Estimated by a model fitted to DFT

Formula	Functional	Work of separation [J/m²]
cubic ScAs (100)/cubic HfB12 (100) interface	ML-estimated r2SCAN+rVV10	2.37
α-Po (100)/hexagonal Ni3N (0001) interface	ML-estimated r2SCAN+rVV10	2.23